RuGaSbO6 [P42nm, no. 102]; ML-r²SCAN+rVV10 (remark: without LO-TO splitting); ω_max(Γ) 783 1/cm